Estimates, from a fitted model

# ML-estimated energy gap [electronvolts]; ML-estimated Debye temperature [K]
Na2MgSnS4 is 2.9 270
cubic Ag₃BrSe (Pm-3m, #221) is 0.8 143
triclinic Cr₄F₁₂Na₂Sr₃ (P-1, #2) is 2.6 362
Gd2Tc2O7 is 1.4 460
Cd₀.₉₄Al₀.₀₆O is 2.7 325
monoclinic HgK₂Se₆Si₂ (Cc, #9) is 2.3 163
Ba₃Fe₂I₂O₅ is 1.9 249
PbSe₀.₉₈S₀.₀₂ is 0.23 164
AlNaNb₂O₁₀ is 3.7 390
Ag₃SBr₀.₅₃I₀.₄₇ is 1.0 142
WSe₁.₉₅S₀.₀₅ is 1.6 232
Cs₂Dy₂O₁₀Sn₃ is 3.8 428
La₆Ir₀.₇Sb₀.₃O₁₂ is 1.8 363
O₁₂P₃RbTe₂ is 4.4 325
IO₂SrYb is 3.3 247
Bi₈Dy₂MgO₁₆ is 3.0 268